- Li3Al2GaSe2O4 (C2221): ML-r2SCANh static dielectric constant 7.0
- ZnLu₂O₄ (P3): ML-r2SCAN0 static dielectric constant 13.5
- BaFeScO₄ (Imma): ML-r2SCAN+U and HSE06 static dielectric constant 19.6
- Na2LaPuS4 (P2/m): ML-DFT-r2SCAN static dielectric constant 14.8
- CaMgP₈ (P1̄): ML-DFT-r2SCAN static dielectric constant 13.4
- Na2BeS2 (Ibam): ML-r2SCAN+rVV10 static dielectric constant 8.6
- Na4Be3V3O12F (P-43n): ML-r2SCAN+U static dielectric constant 5.82
- SbOI (P4/nmm): ML-r2SCAN and r2SCAN+rVV10 static dielectric constant 69
- CaBi₂ThO₆ (R3): ML-DFT-r2SCAN static dielectric constant 29.2
- Ba₃Mn₂GeO₉ (P6₃/mmc): ML-r2SCAN+U and HSE06 static dielectric constant 22.2
- MgSe (F4̄3m): ML-r2SCAN and r2SCAN+rVV10 static dielectric constant 6.48
- GeZn (Cmc2₁): ML-r2SCAN+rVV10 static dielectric constant 26.6
- In₂MoO₆ (P4₂/mnm): ML-r2SCANh static dielectric constant 38.7
- SrMnWO₆ (P6₃22): ML-r2SCAN+U and HSE06 static dielectric constant 14.6
- MnGe2F6 (P21/c): ML-r2SCAN+U and HSE06 static dielectric constant 5.89
- Ca₅GeP₂ (P2₁2₁2₁): ML-DFT-r2SCAN static dielectric constant 21.5
- BaEu₂PdO₅ (P4̄b2): ML-PBEsol+U static dielectric constant 26.9
- SnTePbS₆ (I4̄): ML-r2SCAN and r2SCAN+rVV10 static dielectric constant 46.6
- Ba₃La₂MoO₉ (C2/c): ML-DFT-r2SCAN static dielectric constant 43.3
- K₃ErV₂O₈ (P2₁/c): ML-r2SCAN and HSE06 static dielectric constant 10.4
- K₃Ga₂Ag₃Ge₂S₁₀ (C2/m): ML-DFT-r2SCAN static dielectric constant 9.4
- BiSiS₃ (Pnma): ML-r2SCAN+U and HSE06 static dielectric constant 18.9
- PO2F (P212121): ML-r2SCAN and r2SCAN+rVV10 static dielectric constant 4.22
- KNaNp₂F₁₂ (Pca2₁): ML-r2SCAN+U and HSE06 static dielectric constant 6.6